Machine-learning estimates for possibly hypothetical materials

At the ML-DFT-HSE06 level, the barium silver selenide BaAg$_{2}$Se$_{2}$ [I4$_{1}$/amd] shows an estimated band gap of 2.79 eV.

According to ML-DFT-HSE06, amorphous As24Sb76 (remark: a learned potential made the glass) has an estimated gap without tail states of 1.26 eV.

At the ML-DFT-r2SCAN level, La in dilute solid solution in bcc Cr shows a heat of solution from its element of 4.81 eV.

According to ML-DFT-r2SCAN, the rubidium rhenium hydride Rb$_{3}$ReH$_{8}$ [I$\bar{4}$2m] has a hole mass of 13.2 m_e.

At the ML-r2SCAN+rVV10 level, amorphous Si51B49 oxynitride with 37% N (remark: a learned potential made the glass) shows a Young's modulus of 86 GPa.

At the ML-DFT-r2SCAN level, La2Mg6In3 [P-62m] shows a bulk modulus of 43.0 GPa.

According to ML-DFT-r2SCAN, a neutral gallium monovacancy in SrCuGa$_{2}$ intermetallic [Cmcm] (Ga-rich conditions) has a formation energy of 1.42 eV.

At the ML model of the study of a defect (r2SCAN, against HSE06's band edges) level, an oxygen monovacancy in mullite-type Al$_{5}$O$_{6}$(BO$_{3}$) (remark: further charges may be stable) shows a defect's formation energy in mid-gap, under the growth that favours it of 2.03 eV.

According to ML-DFT-r2SCAN, V$_{2}$CrRh intermetallic [P4/mmm] has a shear modulus of 87 GPa.

According to ML-r2SCAN with HSE06 band edges, substitutional indium on the copper site in copper molybdenum oxide Cu$_{2}$MoO$_{4}$ [Fddd] (under the most favorable growth conditions for the defect) (remark: further charges may be stable) has a formation energy with Fermi level in mid gap of 2.57 eV.

According to ML-DFT-r2SCAN, a (100)-oriented surface of MnFe$_{3}$Co$_{4}$ intermetallic [Im$\bar{3}$m] has a surface energy of 2.85 J/m².

At the ML-r2SCAN+rVV10 level, a (113)-oriented surface of CsSnBi intermetallic [P$\bar{4}$m2] shows an ionization energy of 3.15 eV.